Cs$_2$SrF$_4$ in Cmce was studied in ML-r²SCAN, where its electronic dielectric constant equals 2.18.